Values estimated by a neural network for possibly hypothetical materials (not calculations):

RhSi3As3 (P21), (101) surface by ML-r²SCAN → E − E_VBM of occupied surface states 0.306 eV
Pb2CaSe3S6(010) surface (C2/c) by ML-r2SCAN+rVV10 → E − E_VBM of occupied surface states 0.219 eV